Al1 Gd1 Ni1's ML-estimated highest zone-centre phonon frequency is 288 cm⁻¹.

Sn₀.₈B₀.₂'s ML-estimated highest zone-centre phonon frequency is 405 cm⁻¹.